Surrogate-model predictions

[ML-r2SCAN+rVV10] KHgF3(110) on CuGaSe2(110): work of separation W_sep = 1.07 J/m²